NSbS [No. 14], (11-2)-oriented surface, from the bulk band edges
functional: ML-r2SCAN
electron affinity (EA): 3.72 eV

ZnSiSb2 [No. 122], (110)-oriented surface, from the bulk band edges
functional: ML-HSE06
electron affinity (EA): 3.65 eV

La2Te2O9 [No. 43], (010)-oriented surface, from the bulk band edges
functional: ML-HSE06
electron affinity (EA): 3.89 eV

Na2GeS3 [No. 15], (11-1)-oriented surface, from the bulk band edges
functional: ML-HSE06
electron affinity (EA): 2.60 eV